| Crystal | Space group | Theory | Mean electron mass [m_e] |
|---|---|---|---|
| C10H9BrN4S | #12 | ML-r2SCAN+rVV10 | 5.2 |
| ScCo3F12 | #2 | ML-r2SCAN+U | 39 |
| Na3Ba2NbSe6 | C2/m | ML-r2SCAN+rVV10 | 1.10 |
| KGdCoO3 | #63 | ML-r2SCAN+U | 1.52 |
| MnMo2O8 | #147 | ML-r2SCAN+U+rVV10 | 5.5 |
| Sc3VBrN3F20 | #143 | ML-r2SCAN+U | 30 |
| BaLa2Se4 | #62 | ML-r2SCAN+rVV10 | 0.61 |
| Na2Nd2Mg2PoO9 | #12 | ML-r2SCAN | 0.74 |
| Tl2AcBiS4 | #10 | ML-r2SCAN+rVV10 | 0.243 |
| TlPaOBr4 | C2/m | ML-r2SCAN+rVV10 | 22.7 |
| BiCo2InS6 | #11 | ML-r2SCAN | 1.30 |
| Sc2SiSe5 | #44 | ML-r2SCAN+rVV10 | 0.67 |